Wherever a method is named below, the value is a machine-learned estimate of what it would give, not a calculation or measurement. Some random noise has been added.

For the bulk-to-interface transfer energy (dopant energy at the best interface site minus that in the semiconductor) for the Zr_i defect at the Si(111) face beneath a layer of Pd₅In₃ (remark: an idealized interface), the ML-predicted r2SCAN value is -2.3 eV.
Next is the Sn(100)/LiF(001) stack with N at 0.62 monolayer coverage between the layers (remark: not checked against measurements), where ML-predicted r2SCAN puts the relaxed separation energy per unit area at 0.3 J/m^2.
For an overlayer of Sn(100) on β-gallia-type Al₂O₃(100) with F at a dose of 9.2e14 cm^-2 at the buried interface (remark: not checked against measurements), the interfacial work of separation (both surfaces relaxed, impurity retained by the one that binds it more strongly) expected from ML-predicted r2SCAN is 0.3 J/m^2.
In ML-predicted r2SCAN, the dopant segregation energy (best interface site relative to the semiconductor interior, negative if the interface is preferred) associated with the Al_i defect at the interface of In on Si(110) (remark: an idealized interface) is -1.9 eV.
Within the ML-predicted HSE06 approximation, the binding energy of the complex for neutral defects (> 0 is attractive) for As on the O site complexed with the Au interstitial in HfO2 (No. 29) takes the value 1.0 eV.
The short answer is that the ML-predicted HSE06 interstitial trapping energy for one Ru atom in an interstitial position added to a monovacancy with four As substituted in its first shell in diamond cubic Si (Fd-3m) (remark: all defects neutral) is about 1.18 eV.
At the ML-predicted r2SCAN level, the best-site segregation energy (interface minus semiconductor interior) for an interface between Ba (bcc) and Si(001) containing interstitial Cu (remark: an idealized interface) is -1.4 eV.
The ML-predicted r2SCAN number for the segregation energy (best interface site versus semiconductor bulk, negative values favour pile-up) of an interface between Ni₅Ga₃ and Si(111) containing the Sc interstitial (remark: an idealized interface) is about -3.1 eV.
The entry for a substitutional Ga impurity next to Au at an interstitial site in diamond cubic Si records the ML-predicted HSE06 complex binding energy (isolated defects minus complex) for neutral defects as about 1.1 eV.
With ML-predicted r2SCAN, the segregation energy (energy change on moving the dopant from inside the semiconductor to its most stable interface site) for the Al-on-Si substitution sitting between the Ca (fcc) film and the Si(111) surface (remark: an idealized interface) is -1.1 eV.
Our ML-predicted r2SCAN estimate of the interfacial segregation energy (energy at the preferred interface site, taking the semiconductor interior as zero) for one S atom in an interstitial position at the junction of VPd₃ (relaxed from COD 2311010) and SiGe(001) (remark: an idealized interface) is -2.3 eV.
